Predictions of a model fitted to DFT for possibly hypothetical materials (not simulated directly):

Calculations on Fm-3m Mg2Sn(111) on P63/mmc K3P(10-10), fit 2 with ML-r²SCAN+rVV10 with HSE06 band edges yield a band offset VBM(Mg₂Sn) − VBM(K₃P) of 0.84 eV.

With ML-r²SCAN+rVV10, we obtain for amorphous Hf₀.₅₂Ti₀.₃₁Sr₀.₁₇O₁.₈₃ (remark: a learned potential made the glass) a Young modulus of 115 GPa.

With ML-r²SCAN, we obtain for Pd5Ge3 (C2/c) a plasma energy ħω_p of 3.72 eV.

Calculations on an isolated Ga solute atom in tetragonal indium metal (In) (I4₁/amd) with ML-r²SCAN yield a solution energy relative to the elemental solute of 0.37 eV.